Neural-network predictions for real and hypothetical materials:

[ML-r²SCAN+U and HSE06] NaDyNiWO6 (P2_1, monoclinic): size of hydrostatic d = 2.57 pC/N
[ML-DFT-r2SCAN] TlZn2(BO3)Br2 (R32, rhombohedral): size of hydrostatic d = 0.03 pC/N
[ML-DFT-r2SCAN] CaBe2CrN4 (Pmn2_1, orthorhombic): size of hydrostatic d = 0.96 pC/N
[ML-DFT-r2SCAN] ZnGa2SnP4 (P-42m, tetragonal): size of hydrostatic d = 0.00 pC/N